Surrogate-model predictions

Crystal; Functional; Remark; W_sep [J/m2]
Fm-3m Cu(110) on Pm-3m Pd3Sn(110); ML-estimated r2SCAN+rVV10; -; 3.2
TiRe(111)/PdCu₃(100); ML-estimated r2SCAN+rVV10; -; 4
V₃B₂(201)/LaS(100); ML-estimated r2SCAN+rVV10; -; 2.1
Os(0001)/AlN(0001)A; ML-estimated r2SCAN+rVV10; this method failed a lab check: work of separation; 3.1